Values estimated by a neural network for materials that may not exist (not simulated directly)

We ran ML-r2SCAN+rVV10 with HSE06 band edges on S on Ge's site in Cu2NiGeS4 in R3c (in the growth that favours it most) (remark: further charges may be stable) and found that its formation energy with Fermi level at valence band top (charge +2) is 2.73 eV.